Estimated by a model fitted to DFT

ML-predicted r2SCAN+rVV10 run on cubic YNi2(110) grown on cubic CuBr(110) (remark: this method failed a lab check: work of separation) finished: work of separation = 2.06 J/m²
ML-predicted r2SCAN+rVV10 run on cubic Pt(111) grown on orthorhombic Pt3Ge2(001) finished: work of separation = 2.83 J/m²
ML-predicted r2SCAN+rVV10 run on rhombohedral Ni3C(01-12) grown on rhombohedral MgTiO3(0001) (remark: this method failed a lab check: work of separation) finished: work of separation = 1.96 J/m²
ML-predicted r2SCAN+rVV10 run on hexagonal NiSb(0001) grown on trigonal La2O2S(0001) (remark: this method failed a lab check: work of separation) finished: work of separation = 2.21 J/m²
ML-predicted r2SCAN+rVV10 run on tetragonal Mn2Au(103) grown on tetragonal V3B2(100) finished: work of separation = 4.04 J/m²
ML-predicted r2SCAN+rVV10 run on Fddd RuAl2(101) on P4/nmm LaCuOSe(101) finished: work of separation = 1.45 J/m²
ML-predicted r2SCAN+rVV10 run on orthorhombic ZrGe2(010) grown on tetragonal MoO2(001) finished: work of separation = 2.42 J/m²
ML-predicted r2SCAN+rVV10 run on P4/nmm TaMoN(001) on Cmcm ZrGe2(001) finished: work of separation = 1.58 J/m²
ML-predicted r2SCAN+rVV10 run on hexagonal InGaO3(0001) grown on cubic BeS(111)A finished: work of separation = 2.26 J/m²
ML-predicted r2SCAN+rVV10 run on cubic SrPd2(100) grown on cubic VN(100) finished: work of separation = 1.95 J/m²
ML-predicted r2SCAN+rVV10 run on Fm-3m Pb(110) on P2/c YTaO4(001) (remark: this method failed a lab check: work of separation) finished: work of separation = 0.43 J/m²
ML-predicted r2SCAN+rVV10 run on tetragonal ZrSiS(001) grown on tetragonal TiAl(001) finished: work of separation = 2.88 J/m²
ML-predicted r2SCAN+rVV10 run on I4/mmm NbGa3(101) on Pnnm CaCl2(010) (remark: this method failed a lab check: work of separation) finished: work of separation = 0.6 J/m²
ML-predicted r2SCAN+rVV10 run on tetragonal WB(001) grown on hexagonal MoTe2(0001) (remark: this method failed a lab check: work of separation) finished: work of separation = 0.84 J/m²
ML-predicted r2SCAN+rVV10 run on monoclinic Ni3Sn4(001) grown on tetragonal PbTiO3(210) (remark: this method failed a lab check: work of separation) finished: work of separation = 1.12 J/m²
ML-predicted r2SCAN+rVV10 run on hexagonal Ti2GaN(0001) grown on cubic VRh3(111) finished: work of separation = 5.44 J/m²
ML-predicted r2SCAN+rVV10 run on cubic TbAs(100) grown on rhombohedral KNO3(11-20) (remark: this method failed a lab check: work of separation) finished: work of separation = 0.7 J/m²
ML-predicted r2SCAN+rVV10 run on Ru(0001) on KMgF3(110) (cubic perovskite structure) (remark: this method failed a lab check: a work of adhesion's change between two substrates) finished: work of separation = 0.64 J/m²
ML-predicted r2SCAN+rVV10 run on rhombohedral LaCuO3(01-12) grown on orthorhombic ZrSi(010) finished: work of separation = 5.72 J/m²
ML-predicted r2SCAN+rVV10 run on Rh(111)/NiSi(011) (MnP type) stack (remark: this method has passed no lab check, and failed one on pairs that react) finished: work of separation = 4.38 J/m²
ML-predicted r2SCAN+rVV10 run on 4H SiC(10-10) on P63/mmc BaNiO3(11-20) finished: work of separation = 2.85 J/m²
ML-predicted r2SCAN+rVV10 run on cubic Ag(111) grown on hexagonal Ru7B3(0001) finished: work of separation = 3.1 J/m²
ML-predicted r2SCAN+rVV10 run on Mg(0001) on Ta3N5(011) (pseudobrookite structure) (remark: this method failed its lab check) finished: work of separation = 1.33 J/m²
ML-predicted r2SCAN+rVV10 run on monoclinic SrBiO3(010) grown on rhombohedral RbLuSe2(10-14) finished: work of separation = 0.95 J/m²
ML-predicted r2SCAN+rVV10 run on hexagonal Be(0001) grown on tetragonal GeO2(100) (remark: this method failed a lab check: work of separation) finished: work of separation = 1.45 J/m²
ML-predicted r2SCAN+rVV10 run on tetragonal InBi(001) grown on cubic Si(111) (remark: this method failed a lab check: work of separation) finished: work of separation = 1.23 J/m²
ML-predicted r2SCAN+rVV10 run on W(110) (Im-3m) grown on orthorhombic Cu3Sn(001) finished: work of separation = 3.35 J/m²
ML-predicted r2SCAN+rVV10 run on Pbam Ru5Si3(010) on Pnma LaAsTe(100) (remark: this method failed a lab check: work of separation) finished: work of separation = 1.83 J/m²
ML-predicted r2SCAN+rVV10 run on hexagonal LiNbO2(0001) grown on hexagonal InGaO3(0001) finished: work of separation = 1.24 J/m²
ML-predicted r2SCAN+rVV10 run on cubic Nb3Sn(110) grown on cubic ErMg(110) finished: work of separation = 3.08 J/m²
ML-predicted r2SCAN+rVV10 run on orthorhombic SrHfO3(010) grown on orthorhombic BaTiO3(100) finished: work of separation = 3.13 J/m²
ML-predicted r2SCAN+rVV10 run on P4/nmm NdOCl(001) on P63/mmc YSF(10-10) finished: work of separation = 0.57 J/m²